Surrogate-model predictions

Formula & Theory & Remark & Ideal work of separation [J m-2] \\
\hline
Cu(001)/orthorhombic perovskite-type CaSnO$_{3}$(001) & estimated r2SCAN+rVV10 & this method failed a lab check: a work of adhesion's change between two substrates & 1.52 \\
Ce(111)/TaN-terminated ε-Fe2N-type Ta$_{2}$N($\bar{1}$2$\bar{1}$1) & estimated r2SCAN+rVV10 & this method has passed no lab check, and failed one on pairs that react & 3.11 \\
TiW(100) [bcc (100)] on GdInO$_{3}$(10$\bar{1}$0) & estimated r2SCAN+rVV10 & this method failed a lab check: work of separation & 2.85 \\
P4mm PbTiO3(100) on Pna21 ZnCl2(100) & estimated r2SCAN+rVV10 & - & 0.79 \\
TiC(100) on PbF$_{4}$(001) & estimated r2SCAN+rVV10 & this method failed a lab check: work of separation & 1.61 \\
BaSrTi$_{2}$O$_{6}$(110) [perovskite (100)] on FeS$_{2}$(100) & estimated r2SCAN+rVV10 & - & 0.8 \\
Cmcm Fe3Al2Si4(010) on Pnma P2O5(100) & estimated r2SCAN+rVV10 & this method failed a lab check: work of separation & 0.85 \\
LiH(100) on rhombohedral InSe(0001) & estimated r2SCAN+rVV10 & - & 0.28 \\
ThN(111) on In(001) & estimated r2SCAN+rVV10 & - & 2.33 \\
FeAs$_{2}$(001) on MgI$_{2}$(01$\bar{1}$1) & estimated r2SCAN+rVV10 & - & 0.6 \\
Pmmn Cu3Ge(001) on Cmcm ScGe(111) & estimated r2SCAN+rVV10 & - & 2.04 \\
ScGe$_{2}$(021) on hexagonal MoS$_{2}$(0001) & estimated r2SCAN+rVV10 & this method failed a lab check: work of separation & 0.39 \\
Pm-3m UO3(100) on Fm-3m Ba2MgWO6(100) & estimated r2SCAN+rVV10 & - & 2 \\
NbIr(100) on PdSe(001) & estimated r2SCAN+rVV10 & this method failed a lab check: work of separation & 3.79 \\
P-3m1 BaMg2As2(0001) on Pnma LaYO3(110) & estimated r2SCAN+rVV10 & - & 1.22 \\
Fm-3m CeO2(110) on P21/m In6S7(101) & estimated r2SCAN+rVV10 & - & 0.64 \\
Mo$_{2}$N(001) on SrZn$_{2}$P$_{2}$(0001) & estimated r2SCAN+rVV10 & this method failed a lab check: work of separation & 1.62 \\
V$_{2}$AlC(0001) on MnTiO$_{3}$(01$\bar{1}$2) & estimated r2SCAN+rVV10 & this method failed a lab check: work of separation & 2.87 \\
Pd(110) on SrNb$_{2}$O$_{6}$(010) & estimated r2SCAN+rVV10 & this method failed a lab check: work of separation & 1.25 \\
ThO$_{2}$(110) on SiC$_{2}$N$_{4}$(110) & estimated r2SCAN+rVV10 & - & 0.65 \\
Pt(110) on Ni$_{2}$Ge(100) & estimated r2SCAN+rVV10 & - & 4.24 \\
Fd-3m HfMo2(100) on Cmce CoGe2(201) & estimated r2SCAN+rVV10 & - & 4 \\
Ag$_{3}$PS$_{4}$(100) on Y$_{2}$Ge$_{2}$O$_{7}$(001) & estimated r2SCAN+rVV10 & - & 0.83 \\
Th(111) on ScPt$_{3}$(111) & estimated r2SCAN+rVV10 & - & 3.84 \\
AuSn(0001) on hexagonal La(0001) & estimated r2SCAN+rVV10 & - & 3.26 \\
TaB$_{2}$(0001) on YbIn(100) & estimated r2SCAN+rVV10 & - & 3.5 \\
WSe$_{2}$(0001) on hexagonal CuAlO$_{2}$(10$\bar{1}$0) & estimated r2SCAN+rVV10 & - & 0.33 \\
Mg(0001) on V-ended V2AlC(0001) (211 MAX structure) & estimated r2SCAN+rVV10 & this method has passed no lab check, and failed one on pairs that react & 2.74 \\
NdZn(111) on Na$_{3}$As(0001) & estimated r2SCAN+rVV10 & this method failed a lab check: work of separation & 1.31 \\
V$_{5}$Si$_{3}$(101) on AlF$_{3}$(01$\bar{1}$2) & estimated r2SCAN+rVV10 & this method failed a lab check: work of separation & 0.95 \\
Cs(111) on Ag(110) & estimated r2SCAN+rVV10 & - & 0.85 \\
Rh(001) on NiSi(011) (MnP structure) & estimated r2SCAN+rVV10 & this method has passed no lab check, and failed one on pairs that react & 4.71 \\